{"formula": "Ga₀.₉₃₇₅In₀.₀₆₂₅P/Ga₀.₁₂₅In₀.₈₇₅As, (001) orientation, at the in-plane lattice constant of AlP₀.₂₅Sb₀.₇₅", "xc": "ML-HSE06 with spin–orbit coupling", "remark": "this method failed a lab check", "band offset VBM(first layer) − VBM(second layer) [eV]": 0.0}
{"formula": "GaSb/In₀.₆₈₇₅Al₀.₀₆₂₅Ga₀.₂₅As₀.₇₅Sb₀.₂₅, (001) orientation, at the in-plane lattice constant of InAs", "xc": "ML-HSE06 with spin–orbit coupling", "remark": "this method failed a lab check", "band offset VBM(first layer) − VBM(second layer) [eV]": 0.4}
{"formula": "Mg₀.₆₈₇₅Hg₀.₃₁₂₅Te/Ga₀.₁₈₇₅Al₀.₈₁₂₅Sb, (001) orientation, at the in-plane lattice constant of Hg₀.₅₆₂₅Cd₀.₄₃₇₅Te", "xc": "ML-HSE06 with spin–orbit coupling", "remark": "this method failed a lab check", "band offset VBM(first layer) − VBM(second layer) [eV]": -0.8}
{"formula": "GaAs/In0.8125Al0.1875P on In0.625Al0.375As(001)", "xc": "ML-HSE06 with spin–orbit coupling", "remark": "this method failed a lab check", "band offset VBM(first layer) − VBM(second layer) [eV]": 0.6}
{"formula": "Ga₀.₁₈₇₅Al₀.₈₁₂₅P/In₀.₆₂₅Al₀.₁₂₅Ga₀.₂₅As₀.₅P₀.₅, (001) orientation, at the in-plane lattice constant of GaAs", "xc": "ML-HSE06 with spin–orbit coupling", "remark": "this method failed a lab check", "band offset VBM(first layer) − VBM(second layer) [eV]": -0.6}
{"formula": "In0.25Ga0.75Sb/Al0.8125Ga0.1875As0.125Sb0.875 on InAs(001)", "xc": "ML-HSE06 with spin–orbit coupling", "remark": "this method failed a lab check", "band offset VBM(first layer) − VBM(second layer) [eV]": 0.5}
{"formula": "Al0.8125Ga0.1875As/In0.0625Al0.9375As on GaSb(001)", "xc": "ML-HSE06 with spin–orbit coupling", "remark": "this method failed a lab check", "band offset VBM(first layer) − VBM(second layer) [eV]": 0.1}
{"formula": "In₀.₆₂₅Al₀.₂₅Ga₀.₁₂₅As₀.₃₁₂₅P₀.₆₈₇₅/GaSb₀.₃₇₅As₀.₆₂₅, (001) orientation, at the in-plane lattice constant of AlP", "xc": "ML-HSE06 with spin–orbit coupling", "remark": "this method failed a lab check", "band offset VBM(first layer) − VBM(second layer) [eV]": -0.9}
{"formula": "Si0.71875Ge0.28125/Si0.9375Sn0.0625 on Si0.28125Ge0.71875(001)", "xc": "ML-HSE06 with spin–orbit coupling", "remark": "this method failed a lab check", "band offset VBM(first layer) − VBM(second layer) [eV]": 0.1}
{"formula": "In₀.₃₁₂₅Ga₀.₆₈₇₅As₀.₃₇₅Sb₀.₆₂₅/In₀.₆₂₅Al₀.₁₈₇₅Ga₀.₁₈₇₅As₀.₅Sb₀.₅, (001) orientation, at the in-plane lattice constant of InP", "xc": "ML-HSE06 with spin–orbit coupling", "remark": "this method failed a lab check", "band offset VBM(first layer) − VBM(second layer) [eV]": 0.1}
{"formula": "GaP₀.₁₈₇₅As₀.₈₁₂₅/Cd₀.₃₇₅Zn₀.₆₂₅S, (001) orientation, at the in-plane lattice constant of GaP", "xc": "ML-HSE06 with spin–orbit coupling", "remark": "this method failed a lab check", "band offset VBM(first layer) − VBM(second layer) [eV]": 1.5}
{"formula": "Al₀.₆₈₇₅In₀.₃₁₂₅N/Ga₀.₇₅In₀.₂₅N, (101̄0) orientation, at the in-plane lattice constant of Al₀.₁₈₇₅Ga₀.₈₁₂₅N", "xc": "ML-HSE06 with spin–orbit coupling", "remark": "this method failed a lab check", "band offset VBM(first layer) − VBM(second layer) [eV]": -0.3}